These calculated values have been blurred a little, so none is exact.

For the metastable (-3/-4) charge transition level above the VBM of the complex formed by Si replacing Hf and Ta replacing Hf in ordered Hf0.5Zr0.5O2 (Pc, an ordered alloy) (remark: some electrons of Si_Hf–Ta_Hf(-4) may be the host's own; Si_Hf–Ta_Hf(-4) may not be converged), approximate DFT-r2SCAN yields 4.72 eV.
The table lists the approximate DFT-r2SCAN metastable (+2/+1) charge transition level above the VBM for the complex formed by W replacing Hf and an O self-interstitial in monoclinic HfO2 (P21/c) (remark: W_Hf–O_i(+2) is lower with its parts further apart) as about 1.3 eV.
The predicted metastable (+2/+1) charge transition level above the VBM for the complex formed by F replacing O and the O vacancy in ZnO, using approximate DFT-HSE06, is about 0.9 eV.
What does approximate DFT-r2SCAN give for the metastable (+8/+7) charge transition level above the VBM of the complex formed by C replacing O and C replacing O in monoclinic ZrO2 (P21/c) (remark: C_O–C_O(+8) has rearranged away from the named sites; C_O–C_O(+8) may not be converged; a level of C_O–C_O may be missing)? 0.8 eV.
